Machine-learning estimates for real and hypothetical materials (not simulated directly):

ML-r²SCAN with hybrid band edges run on amorphous Hf0.7Ga0.3O1.85 on Si (remark: a learned potential made the glass; this method failed a lab check) finished: CBO (barrier for electrons) = 1.18 eV
ML-r²SCAN with hybrid band edges run on film of BO1.09N0.27 on InP (remark: a learned potential made the glass; this method failed a lab check) finished: CBO (barrier for electrons) = 4.70 eV
ML-r²SCAN with hybrid band edges run on film of Al0.5As0.5O1.45N0.36 on 4H-SiC (remark: a learned potential made the glass; this method failed a lab check) finished: CBO (barrier for electrons) = 0.60 eV
ML-r²SCAN with hybrid band edges run on amorphous PBO4 on GaN (remark: a learned potential made the glass; this method failed a lab check) finished: CBO (barrier for electrons) = 4.84 eV
ML-r²SCAN with hybrid band edges run on film of P0.5Si0.5O1.64N0.41 on InSb (remark: a learned potential made the glass; this method failed a lab check) finished: CBO (barrier for electrons) = 4.80 eV
ML-r²SCAN with hybrid band edges run on film of Ta0.8Si0.2O2.06N0.23 on Si3Ge (remark: a learned potential made the glass; this method failed a lab check) finished: CBO (barrier for electrons) = 0.76 eV
ML-r²SCAN with hybrid band edges run on amorphous Lu0.5Sr0.5O0.91N0.23 on 4H-SiC (remark: a learned potential made the glass; this method failed a lab check) finished: CBO (barrier for electrons) = -0.36 eV
ML-r²SCAN with hybrid band edges run on film of Mg0.7Ta0.3O1.45 on Si (remark: a learned potential made the glass; this method failed a lab check) finished: CBO (barrier for electrons) = 1.46 eV
ML-r²SCAN with hybrid band edges run on film of Ga0.7Be0.3O1.35 on GaN (remark: a learned potential made the glass; this method failed a lab check) finished: CBO (barrier for electrons) = 0.89 eV
ML-r²SCAN with hybrid band edges run on amorphous Si0.6Mg0.4O1.6 on monolayer MoS2 (remark: a learned potential made the glass; this method failed a lab check) finished: CBO (barrier for electrons) = 2.92 eV
ML-r²SCAN with hybrid band edges run on film of LaO0.91N0.39 on single-layer WS2 (remark: a learned potential made the glass; this method failed a lab check) finished: CBO (barrier for electrons) = 2.08 eV
ML-r²SCAN with hybrid band edges run on film of Ac0.7Ga0.3O1.5 on Ge (remark: a learned potential made the glass; this method failed a lab check) finished: CBO (barrier for electrons) = 2.24 eV